Estimated by a model fitted to DFT

formula, case, functional, E_bind (isolated defects minus complex) for neutral pair from neutral constituents [eV]
ferroelectric orthorhombic HfO2, pair made of a sodium-for-hafnium substitution and a missing hafnium atom, surrogate hybrid DFT (HSE06), 1.53